Values estimated by a neural network for real and hypothetical materials (not simulated directly)

We ran ML-r2SCAN+rVV10 with HSE06 band edges on the AgMg(110)/orthorhombic perovskite-type LaInO3(001) interface and found that its barrier height Φ_Bn is 1.14 eV.
We ran ML-r2SCAN+rVV10 with HSE06 band edges on Pd(111) on GeO2(100) (rutile structure) and found that its barrier height Φ_Bn is 0.00 eV.